Estimated by a model fitted to DFT

TaB2(10-12) (P6/mmm)/Mo2N(001) (I4_1/amd) junction; ML-r2SCAN+rVV10; work of interfacial separation: 4.53 J/m^2
Ti3AlC2(0001) (P6_3/mmc)/Nb3Au(100) (Pm-3n) junction; ML-r2SCAN+rVV10; work of interfacial separation: 4.33 J/m^2
Imm2 Cu2GeTe3(010) on P63/mcm Ti5Si3(10-10); ML-r2SCAN+rVV10; work of interfacial separation: 2.32 J/m^2
Hf5Ge3(10-11) (P6_3/mcm)/CoAl(110) (Pm-3m) junction; ML-r2SCAN+rVV10; work of interfacial separation: 3.32 J/m^2
P42/mnm TaO2(100) on Cmcm MgTi2O5(001); ML-r2SCAN+rVV10 (remark: this method failed a lab check: work of separation); work of interfacial separation: 1.9 J/m^2
Fd-3m MgCu2(111) on P63/mmc Re(10-11); ML-r2SCAN+rVV10; work of interfacial separation: 4.15 J/m^2
P63/mmc Lu(0001) on F-43m AlSb(110); ML-r2SCAN+rVV10 (remark: this method failed a lab check: work of separation); work of interfacial separation: 2.1 J/m^2
Cr5B3(112) (I4/mcm)/GaSe(0001) (P-6m2) junction; ML-r2SCAN+rVV10 (remark: this method failed a lab check: work of separation); work of interfacial separation: 1.53 J/m^2